A fitted model's guesses (not calculations):

formula  symmetry  system  method  isotopically pure lattice thermal conductivity [W/(m K)]
Ba3Nb2O8  R-3, no. 148  at a temperature of 300 K  ML-r2SCAN meta-GGA  1.26